| Crystal | Symmetry | Functional | Cohesive energy [eV per atom] |
|---|---|---|---|
| CaWMoS7 | Cm, No. 8 | ML-r2SCAN+rVV10 | 4.71 |
| Na2MgSiTe4 | I-42m, No. 121 | ML-r2SCAN+rVV10 | 3.08 |
| Mn6Al3V2GaFe4 | Cmm2, No. 35 | ML-r²SCAN | 4.00 |
| SrNi3Te | P2/m, No. 10 | ML-r²SCAN | 3.91 |
| Sr6Y6Nb4NiSn | I4/m | ML-r²SCAN | 3.83 |
| SrInAl | P63cm | ML-r²SCAN | 3.06 |
| NaCr2Te4 | R-3m, No. 166 | ML-r2SCAN+rVV10 | 3.19 |
| Li3Mg2AuO6 | C2/m, No. 12 | ML-r²SCAN | 4.28 |
| NaCuIn2Te4 | I-4, No. 82 | ML-r²SCAN | 2.85 |
| LiPdIr | P63/mmc, No. 194 | ML-r²SCAN | 4.42 |
| Ba2Hf4Sn3Ge | P-4m2 | ML-r²SCAN | 4.77 |
| ScIn2Se4 | R-3m, No. 166 | ML-r²SCAN | 3.70 |
| Zr4CoSm | I422, No. 97 | ML-r²SCAN | 5.30 |
| AlTaMoO7 | Pnma, No. 62 | ML-r2SCAN+rVV10 | 6.55 |
| Li3LuO3 | R-3, No. 148 | ML-r²SCAN | 5.14 |
| Zr2Ti3Al25In30 | C2/m, No. 12 | ML-r²SCAN | 3.15 |
| Cs2Na2US4 | C2/m | ML-r2SCAN+rVV10 | 4.06 |
| Sc5Sn4 | P63/mcm, No. 193 | ML-r²SCAN | 4.39 |
| Sn2(PO4)Br | P21/c | ML-r²SCAN | 4.66 |
| V2Be | I4/mcm, No. 140 | ML-r²SCAN | 4.38 |
| Sc2(CN2)3 | R-3c | ML-r2SCAN+rVV10 | 6.29 |
| Hf2TaSn3Pt6 | I-42m, No. 121 | ML-r²SCAN | 6.20 |
| RbAlTe2 | R-3m, No. 166 | ML-r²SCAN | 3.01 |
| PdB2O4 | I-42d | ML-r²SCAN | 5.83 |
| anti-ThCr2Si2-type Gd2BiO2 | - | ML-r2SCAN+rVV10 | 6.23 |
| BaCaGaBO5 | Pnma, No. 62 | ML-r²SCAN | 5.84 |
| Zr2Cu2B2Pt3Rh | F-43m, No. 216 | ML-r²SCAN | 6.09 |
| Sc2IrGa | P-62m, No. 189 | ML-r²SCAN | 5.38 |
| GaTiO2 | P-6m2, No. 187 | ML-r²SCAN | 5.57 |
| As3Be2N | P-3m1 | ML-r²SCAN | 3.69 |
| TiMnAuP | P4/nmm, No. 129 | ML-r2SCAN+rVV10 | 4.65 |
| CdInAlS4 | I-4 | ML-r2SCAN+rVV10 | 3.80 |